formula; space group; method; reflectance at 650 nm [%]
Sc4RhCu3; P4/mmm; ML-r2SCAN; 51
BaRh4Ga6; I-42m; ML-r2SCAN; 56